formula & space group & case & theory & remark & result \\
\hline
CuMoO$_{3}$F$_{2}$ & P2$_{1}$/m & - & ML-DFT-r2SCAN & - & transverse speed of sound 3.01 km/s \\
BaGaFeO$_{4}$ & Pnma & - & ML-r²SCAN+U & - & DOS effective mass m$_{d}$* of the conduction band 17.3 mₑ \\
VB$_{2}$/Ge(110) interface & - & - & ML-r²SCAN with HSE06 band edges & this method failed a lab check & E$_{F}$ − E$_{v}$ at the interface 0.11 eV \\
B4H4CdCl2N6 & C2/c & - & ML-r²SCAN+rVV10 shifted to the HSE06 gap & - & optical birefringence (λ → ∞) 0.097 \\
Ta$_{8}$RhFe$_{2}$ & P2/m & - & ML-DFT-r2SCAN & - & R$_{min}$ at the reflectivity dip 53.5 % \\
KAgHg$_{2}$Cl$_{6}$ & C2/c & - & ML-r²SCAN+rVV10 shifted to the HSE06 gap & - & absorption coefficient at 589 nm from direct transitions 0.0 per μm \\
In$_{2}$Cu$_{12}$Ge$_{3}$RhC$_{6}$ & R3m & - & ML-DFT-r2SCAN & - & B/G 2.82 \\
RhIrGa2 & P4/mmm & - & ML-DFT-r2SCAN & - & imaginary dielectric function ε$_{2}$ (interband only) at 1.25 eV 20.1 \\
C$_{3}$H$_{5}$KIr$_{2}$O$_{5}$ & Pnnm & - & ML-r²SCAN+rVV10 & - & heat capacity per unit mass at constant volume and 298 K 0.419 kJ/(kg K) \\
BaNpTe3Pd6Se3 & Pm & - & ML-r²SCAN+rVV10 & - & spin polarization P of the electric current -12 % \\
SrCaBeSbP & Cmc21 & at 300 K & ML-r²SCAN+rVV10 & - & κ$_{ph}$ with boundary scattering for 100 nm grains 2.70 W m⁻¹ K⁻¹ \\
LaAlZnNi2Pd3 & P-3m1 & - & ML-DFT-r2SCAN & - & 13 component of the elastic stiffness tensor in Voigt notation 89 GPa \\